Machine-learning estimates, not calculations

| formula | theory | remark | work of separation per unit area [J/m^2] |
|---|---|---|---|
| tetragonal barium trisulfide (001) on top of orthorhombic beryllium silicon nitride (010) | estimated r²SCAN+rVV10 | - | 0.8 |
| Fd-3m YNi2(100) on I4/mmm Ba4As2O(001) | estimated r²SCAN+rVV10 | this method failed a lab check: work of separation | 1.9 |
| I41/amd Sn(100) on Pnnm FeP2(001) | estimated r²SCAN+rVV10 | this method failed a lab check: work of separation | 1.7 |
| P63/mmc PdTe(10-10) on Pnma GeS(100) | estimated r²SCAN+rVV10 | this method failed a lab check: work of separation | 0.3 |
| F-43m SiC(110) on Cc Cu2SiSe3(010) | estimated r²SCAN+rVV10 | - | 1.5 |
| orthorhombic ditungsten carbide (010) on top of tetragonal tungsten disilicide (110) | estimated r²SCAN+rVV10 | - | 4.8 |
| trigonal AgScSe<sub>2</sub>(0001) on top of tetragonal copper indium sulfide (101) | estimated r²SCAN+rVV10 | - | 0.7 |
| cubic trinickel silicide (100) on top of orthorhombic Ru<sub>2</sub>Si(100) | estimated r²SCAN+rVV10 | - | 4.7 |
| P6/mmm YSi2(11-20) on Immm Ti3B4(001) | estimated r²SCAN+rVV10 | - | 2.5 |
| cubic PdGa(110) on top of orthorhombic Si<sub>2</sub>CN<sub>4</sub>(100) | estimated r²SCAN+rVV10 | this method failed a lab check: work of separation | 1.2 |
| P-3m1 HfTe2(0001) on P6/mmm TiB2(0001) | estimated r²SCAN+rVV10 | - | 2 |
| hexagonal strontium(10-11) on top of hexagonal lead iodide (0001) [4H polytype] | estimated r²SCAN+rVV10 | this method failed a lab check: work of separation | 1.1 |